Estimates, from a fitted model

# ML-estimated Debye temperature [K]; ML-estimated total thermal conductivity [W m⁻¹ K⁻¹]
LaIr₀.₄Ni₀.₆Ge₃: 300, 18
Fe₀.₄₁Pt₀.₅₉: 300, 47
MgSiPd: 360, 28
YAs₃O₉: 390, 4.2
Pd₄CdZn₃Ce₂O₁₂: 360, 2.8
Nb₀.₂₃₆₆Co₁.₉₄₄Mo₀.₈₀₇C₀.₀₁₂₅: 470, 15
La3Ni1.89Sn5.6As1.4: 250, 14
InSe₂I: 150, 0.9
Ba0.92Ni4Sb6.51Sn5.49: 270, 16
NiSbS₃: 250, 2.0
BiSn: 140, 23
Fe₃Ta₄Te₁₆: 160, 1.9
Ru₈Ba₉O₂₄: 340, 1.8
MnFeNiSi: 460, 16
MgPt4 (I4/m): 270, 37
Pb₂Nd₃O₁₀: 350, 2.5
Tc₂Ba₆C₃Br₆O₁₃: 220, 1.3
Ba₅.₂Sr₀.₈Ru₂ON₆: 240, 1.4
Li3BiPb2: 160, 11
Ta₂AsPdSe₄: 200, 2.2
Sn₃Fe₄Li₄: 300, 9
NiMgHfO₄: 490, 4.8
LuGe₂Rh₂ (I4/mmm, #139): 300, 19
Ru₂Ti₄O: 400, 5.1
Fe₃Zr₄LaSb₁₈: 290, 1.4
Ni₂.₄Pt₀.₆P: 320, 10
Ni₄Si₅: 490, 41
ZrSiCo: 450, 8
BaSi2Ir2: 280, 19
Pt₂Sn₂Ba: 180, 16
PdHg₂: 170, 59
BaPr1.84Nd0.16MnS5: 260, 0.9